Estimated by a model fitted to DFT

Crystal; Case; Method; Migration barrier [eV]
monoclinic hafnium(IV) oxide; vacancy-mediated Be diffusion on the Hf sublattice, charge state -6; ML-r2SCAN; 1.88